According to ML-r2SCAN meta-GGA, Rh2MnIn3 (P63/mmc, No. 194) has a magnitude of the spin polarisation P at the Fermi energy of 0.2 %. At the ML-r2SCAN meta-GGA level, ScCu2Zn2 (I4/mmm, No. 139) shows a reflectance at 650 nm of 71.0 %.